Neural-network predictions for possibly hypothetical materials:

## cubic Li3Sb(111)/cubic Li2O(111) stack
ML-r2SCAN+rVV10 with HSE06 band edges results
VBM of Li3Sb relative to Li2O: 3.38 eV

## Ru(0001) bonded to FeB-structured HfSi(111)
ML-r2SCAN+rVV10 results
remark: this method failed a lab check
W_sep: 4.48 J/m^2

## CoHf6N4 (R-3m, #166), (01-18) facet
ML-r2SCAN results
vacuum work function: 3.24 eV

## NaLi2TaSe4 (P-42m, #111), (111) facet
ML-r2SCAN results
VBM depth below vacuum: 5.29 eV

## cubic DyH2(111)/orthorhombic BaZnOS(010) junction
ML-r2SCAN+rVV10 results
remark: this method failed a lab check
W_sep: 0.67 J/m^2

## melt-quenched amorphous Na2O–Al2O3–MgO–SiO2 (51.7 mol% Na2O, 15 mol% Al2O3, 23.3 mol% MgO, 10 mol% SiO2)
ML-r2SCAN results
remark: a learned potential made the glass
static dielectric constant ε0: 7.9

## Nb2Ga2Ir (P-3m1), (21-32) surface
ML-r2SCAN results
vacuum work function: 4.35 eV

## Sc6Po2S3 (C2/m)
ML-PBEsol results
bulk modulus B: 74 GPa

## ordered Cs2Te0.5S2.5 (P21/m, #11)
ML-r2SCAN results
electron effective mass m*: 0.99 mₑ

## BaIn3 (Pm-3m, #221), (211) facet
ML-PBEsol results
vacuum work function: 3.06 eV

## melt-quenched amorphous SiO2–Sc2O3–MgO (63 mol% SiO2, 23.5 mol% Sc2O3, 13.6 mol% MgO)
an ML model of a learned potential results
dens.: 2.88 g/cm³

## melt-quenched amorphous Ga18Ge31Si51 (at.%)
an ML model of a learned potential results
dens.: 4.25 g/cm³

## CuGeAsS (Cc, #9)
ML-r2SCAN+rVV10 results
effective mass of holes: 0.42 mₑ

## ordered ZrSe0.5S1.5 (C2/m, #12), substitutional Nb impurity at the Zr site
ML-r2SCAN+rVV10 with HSE06 band edges results
remark: further charges may be stable
(0/-1) thermodynamic transition level above the valence band edge: 1.25 eV

## single-layer PtTe2 contacted by Mg(10-10)
ML-r2SCAN+rVV10 results
unrelaxed separation energy per unit area: 0.76 J/m^2

## Ba3ScTi2O9 (P-3m1)
ML-r2SCAN results
formation energy per atom: -3.32 eV/atom